crystal & method & remark & reversible work of separation per unit interface area [J/m2] \\
\hline
HfTiS$_{4}$ in bilayer form & ML-r2SCAN+rVV10 & this method failed a lab check & 0.291 \\
bilayer Li2WSe4 & ML-r2SCAN+rVV10 & this method failed a lab check & 0.205 \\
Ta$_{2}$Te in bilayer form & ML-r2SCAN+rVV10 & this method failed a lab check & 0.524 \\
HfNF in bilayer form & ML-r2SCAN+rVV10 & this method failed a lab check & 0.400 \\
bilayer GaGeTe & ML-r2SCAN+rVV10 & this method failed a lab check & 0.251 \\
Sb$_{2}$S$_{2}$Se in bilayer form & ML-r2SCAN+rVV10 & this method failed a lab check & 0.297 \\
bilayer OsOBr2 & ML-r2SCAN+rVV10 & this method failed a lab check & 0.284 \\
HfTeS in bilayer form & ML-r2SCAN+rVV10 & this method failed a lab check & 0.278 \\